Surrogate-model predictions

Formula; Space group; System; Theory; Remark; Result
monoclinic ZrO2; -; As atom occupying an O site paired with a Te atom occupying an O site; estimated HSE06; shallow levels aren't counted; position of the -1/-2 level above the VBM 5.17 eV
monoclinic HfO2; -; Li on Hf's site next to interstitial O; ML-estimated HSE06; shallow levels aren't counted; ε(-1/-3) above the valence band maximum 2.12 eV
theta-Al2O3; C2/m; single Mo atom replacing Al next to an interstitial K atom; estimated HSE06; shallow levels aren't counted; +3/+2 ionization level above the VBM 1.48 eV
4H-SiC; -; B_Si substitution next to a Co_i interstitial; estimated HSE06; -; fixed-charge binding energy (q = -1) 0.9 eV
wurtzite GaN; P63mc; As replacing a N atom paired with Nb replacing a Ga atom; estimated HSE06; -; binding energy (positive if they attract) (As_N(0) + Nb_Ga(+1) → As_N–Nb_Ga(+1)) 0.36 eV
silicon; -; O_Si-Te_Si pair; ML-estimated HSE06; -; binding energy of the complex formed via O_Si(0) + Te_Si(+2) → O_Si–Te_Si(+2) 1.99 eV